Estimated by a model fitted to DFT

Crystal	Method	Remark	Work of separation W_sep [J/m²]
Au(111) on a GaPO4(01−12) substrate	ML-estimated r2SCAN+rVV10	this method failed a lab check: a work of adhesion's change between two substrates	0.36
Fm-3m Ag(110) on Pnma CsPbBr3(010)	ML-estimated r2SCAN+rVV10	this method failed a lab check: work of separation	0.71
InBr(010) (Cmcm) deposited on CaF2(111) (Fm-3m)	ML-estimated r2SCAN+rVV10	-	0.26
P63/mmc Lu(0001) on Amm2 KNbO3(100)	ML-estimated r2SCAN+rVV10	this method failed a lab check: work of separation	1
NdTe(100) (Fm-3m) deposited on PtCoO2(01-12) (R-3m)	ML-estimated r2SCAN+rVV10	-	2.16
Pd3Sn(111) (Pm-3m) deposited on Y2C(0001) (R-3m)	ML-estimated r2SCAN+rVV10	-	3.16
Ti5Al2C3(0001) (R-3m) deposited on YSF(0001) (P63/mmc)	ML-estimated r2SCAN+rVV10	this method failed a lab check: work of separation	1.53
FeCo(110) (Pm-3m) deposited on Si3N4(10-10) (P31c)	ML-estimated r2SCAN+rVV10	this method failed a lab check: work of separation	2.75
PtSe2(0001) (P-3m1) deposited on Rh(100) (Fm-3m)	ML-estimated r2SCAN+rVV10	-	2.11
YPt3(110) (Pm-3m) deposited on GeTe(100) (Fm-3m)	ML-estimated r2SCAN+rVV10	this method failed a lab check: work of separation	2.64
HoHg(111) (Pm-3m) deposited on CdF2(111) (Fm-3m)	ML-estimated r2SCAN+rVV10	this method failed a lab check: work of separation	2.82
BaAg5(10-10) (P6/mmm) deposited on PbO(100) (Pbcm)	ML-estimated r2SCAN+rVV10	this method failed a lab check: work of separation	0.56
Li2PdO2(011) (Immm) deposited on 4H SiC(10-10)	ML-estimated r2SCAN+rVV10	-	1.85
Fm-3m Pd(111) on I-42d ZnSiAs2(100)	ML-estimated r2SCAN+rVV10	this method failed a lab check: work of separation	2.6
C2/m TaAs2(10-1) on Pm-3m TbHg(111)	ML-estimated r2SCAN+rVV10	-	2.6
Pm-3m MgPd(110) on P4/mmm FePt(001)	ML-estimated r2SCAN+rVV10	-	3.1
LaCu2(10-10) (P6/mmm) deposited on TaTe2(20-1) (C2/m)	ML-estimated r2SCAN+rVV10	-	1.58
Ba3GeO(010) (Pnma) deposited on CaAl4O7(110) (C2/c)	ML-estimated r2SCAN+rVV10	-	1.89
Al(110) (Fm-3m) deposited on Pt(110) (Fm-3m)	ML-estimated r2SCAN+rVV10	-	6.45
Pt2Te3(0001) (R-3m) deposited on YRh2(111) (Fd-3m)	ML-estimated r2SCAN+rVV10	-	1.99
HfTe3(001) (P21/m) deposited on W(100) (Im-3m)	ML-estimated r2SCAN+rVV10	-	2.26
Cu(001) on a Nb2C(0001) substrate	ML-estimated r2SCAN+rVV10	this method has passed no lab check, and failed one on pairs that react	4.18
Sn(101) (I41/amd) deposited on CaBr2(100) (Pnnm)	ML-estimated r2SCAN+rVV10	this method failed a lab check: work of separation	0.25
BP(110) (F-43m) deposited on CaMgC2O6(10-11) (R-3)	ML-estimated r2SCAN+rVV10	-	0.37